This document contains no calculations or measurements, only machine-learned estimates of what each named method would give. Some random noise has been added.

In the case of interstitial vanadium located at the Si(001)/Ti2Ga3 (relaxed from COD 1522704) boundary (remark: an idealized interface), the segregation energy (dopant energy at the best interface site minus that inside the semiconductor) from ML-estimated r2SCAN is about -2.32 eV.
The predicted solute segregation energy (energy with the dopant at its preferred interface site less that with it in the semiconductor) for the As_Si substitutional defect at the junction of MgPd and Si(111) (remark: an idealized interface), using ML-estimated r2SCAN, is -1.35 eV.
The segregation energy (negative when the best interface site is more stable than a site inside the semiconductor) for an interface between AuZn and Si(110) containing Fe at an interstitial site (remark: an idealized interface), according to ML-estimated r2SCAN, is -1.39 eV.
ML-estimated r2SCAN puts the dopant segregation energy (best interface site relative to the semiconductor interior, negative if the interface is preferred) for substitutional Si located at the Ge(110)/La (fcc) boundary (remark: an idealized interface) at 0.1 eV.
Note that the ML-estimated r2SCAN interfacial segregation energy (energy at the preferred interface site, taking the semiconductor interior as zero) for one Na atom in an interstitial position at the Si(110) face beneath a layer of Sb (remark: an idealized interface) is -2.7 eV.
Here the segregation energy (minimum dopant energy over interface sites minus its energy within the semiconductor) for an extra Li atom between lattice sites at the junction of Ru and SiGe(110) (remark: an idealized interface) is given by ML-estimated r2SCAN as about -1.4 eV.
For As on the Si sublattice at an interface site in the TiB2/Si(111) stack (remark: an idealized interface), we find the ML-estimated r2SCAN interface segregation energy (referenced to the dopant inside the semiconductor, negative if the best interface site attracts it) to be about -0.84 eV.
